{"formula": "Ca8Fe3Bi6Pd4", "sg": "R3c, rhombohedral", "xc": "ML-r²SCAN", "ε2^inter(1.25 eV)": 15}
{"formula": "Y3B3PtSi2", "sg": "P-62m, hexagonal", "xc": "ML-r²SCAN", "ε2^inter(1.25 eV)": 19}